Surrogate-model predictions

ML-estimated r2SCAN+rVV10 gives P4/mmm Ca3BN3(110) on R-3c TeO3(01-12) a separation work of 2.82 J/m².